compound & space group & functional & minimum plasma frequency [eV] \\
\hline
Hf5Sb4 & P63/mcm & ML-r2SCAN & 2.7 \\
Al8Zn3GaAg4 & Immm, orthorhombic & ML-r2SCAN & 5.3 \\